These calculated values have been blurred a little, so none is exact

When one Mg atom in place of a host Hf atom with C substituting for O as its nearest neighbour in HfZrO4 (space group Pc) (an ordered alloy) is calculated with approximate HSE06, the transition level below conduction band (+2/-1) is 2.08 eV. When an Al atom occupying a Zr site paired with interstitial F in m-ZrO2 is calculated with approximate HSE06 (remark: Al_Zr–F_i(0) can rearrange into a lower defect; Al_Zr–F_i can rearrange into a lower defect), the distance of the 0/-2 level below the conduction band is 2.69 eV. We ran approximate HSE06 on the first-neighbour pair formed by a single C atom replacing Si and Zr substituting for Si in alpha-quartz SiO2 and found that its 0/-1 transition level relative to the CBM (downward) is 1.33 eV. We ran approximate HSE06 on one N atom in place of a host Si atom next to Sn substituting for Si in silicon and found that its transition level below conduction band (0/-1) is 0.26 eV. We ran approximate HSE06 on a nearest-neighbor pair of Si on the Hf site and F substituting for O in HfO2 (space group Pca21) and found that its transition level below conduction band (+1/-1) is 0.89 eV. When Sb on Ge's site next to Sb on Ge's site in diamond-cubic Ge (space group Fd-3m) is calculated with approximate HSE06, the distance of the +2/0 level below the conduction band is -0.09 eV. When As on C's site next to Sn on C's site in C (space group Fd-3m) is calculated with approximate HSE06 (remark: As_C–Sn_C(0) may not be converged; As_C–Sn_C(-1) may not be converged; at or just beyond a band edge in HSE06), the depth of the 0/-1 level below the CBM is 0.23 eV. We ran approximate HSE06 on N on O's site next to interstitial F in bixbyite In2O3 (remark: N_O–F_i(0) can rearrange into a lower defect; the host may rearrange around N_O–F_i(0); N_O–F_i can rearrange into a lower defect) and found that its E_C − ε(0/-1) is 0.13 eV. We ran approximate HSE06 on an oxygen interstitial beside magnesium replacing a silicon atom in 4H-SiC and found that its transition level below conduction band (+1/0) is 2.68 eV. We ran approximate HSE06 on the nearest-neighbour pair of a vacant Ca site and an empty Ca lattice site in CaF2 (space group Fm-3m) (remark: the host may rearrange around v_Ca–v_Ca(-2); v_Ca–v_Ca(-3) may not be converged) and found that its ε(-2/-3) measured down from the conduction band edge is 6.23 eV. We ran approximate HSE06 on magnesium in place of one scandium atom in bixbyite Sc2O3 (remark: the host may rearrange around Mg_Sc(+1)) and found that its distance of the +1/0 level below the conduction band is 5.52 eV. When a vacant Zr site next to an empty O lattice site in zircon (ZrSiO4) is calculated with approximate HSE06 (remark: the host may rearrange around v_O–v_Zr(+3); v_O–v_Zr(+3) may not be converged; the host may rearrange around v_O–v_Zr(+2); v_O–v_Zr(+2) may not be converged), the distance of the +3/+2 level below the conduction band is 6.23 eV.